| compound | symmetry | system | method | result |
|---|---|---|---|---|
| SiO2 (100) [P41212]/hexagonal MoTe2 (0001) interface | - | - | ML-r²SCAN+rVV10 with HSE06 band edges | VBO (SiO2 relative to MoTe2) -3.40 eV |
| Pd(001) on SnO2-ended BaSnO3(001) (cubic perovskite structure) | - | - | ML-r²SCAN+rVV10 with HSE06 band edges | n-type Schottky barrier height 0.58 eV |
| CuLiK2Br4 | No. 15 | - | ML-HSE | predicted E_g 3.95 eV |
| Fe2ScBC | No. 63 | pair of C_Sc and Sc_C antisite defects, charge: 0 | ML-r²SCAN | swap energy ΔE_swap for two nearby atoms 7.44 eV |